Surrogate-model predictions for real and hypothetical materials.

| Formula | Space group | System | Functional | Remark | Result |
|---|---|---|---|---|---|
| FrCs2Tl3Mo6O24 | Imma, No. 74 | - | ML-r2SCAN | - | valence-band hole effective mass 8.6 m_0 |
| amorphous Zr55Ti30Si11Co4 oxide | - | - | ML-r²SCAN+rVV10 | a learned potential made the glass | energy of formation -3.42 eV/atom |
| Nb-doped Ir at 600 K | - | - | ML-r2SCAN | - | free energy of solute segregation to grain boundaries -0.33 eV |
| N20H14In2 | P21/c, No. 14 | - | ML-r²SCAN+rVV10 | - | average electron effective mass 2.63 m_0 |
| LaCrCoPdP3 | Pnnm, No. 58 | - | ML-r2SCAN | - | formation energy per atom -0.87 eV/atom |
| BaRhTaO6 | P312, No. 149 | - | ML-vdW-DF3-opt2 | - | formation energy per atom -2.16 eV/atom |
| Ru2TaGa (311) | Fm-3m, No. 225 | - | ML-r²SCAN+rVV10 | - | E_surf 3.46 J/m² |
| In16FeW7O48 | P1, No. 1 | - | ML-r2SCAN | - | bulk modulus B 166 GPa |
| PtTe2 monolayer contacted by ZrSiS | - | - | ML-r²SCAN+rVV10 with HSE06 band edges | this method failed a lab check | φ_Bn 0.85 eV |
| melt-quenched amorphous Sc18.2Si9.5Sn8.7O63.6 | - | - | ML-r²SCAN+rVV10 | a learned potential made the glass | Young's modulus E 112 GPa |
| AlPtSiAs | Pmn21 | - | ML-r2SCAN | - | elastic shear modulus 53 GPa |
| CaMg2Sb2 (0001) | P-3m1, No. 164 | from the bulk band edges | ML-HSE06 | - | ionization energy 3.83 eV |
| melt-quenched amorphous Si19.2Al7.4Ca7Ti3.3O63.1 | - | - | ML-r2SCAN | a learned potential made the glass | zero-frequency dielectric constant 7.07 |
| Nb4As3 (100) | I4/mmm, No. 139 | - | ML-RPBE | - | DFT-RPBE OH adsorption energy -1.20 eV |
| Cs2Ag4Cu2O5 | C2/m, No. 12 | - | ML-r2SCAN | - | valence-band hole effective mass 2.43 m_0 |
| AgSn | Pnma, No. 62 | neutral Sn vacancy, Sn-rich limit | ML-r2SCAN | - | defect formation energy 0.55 eV |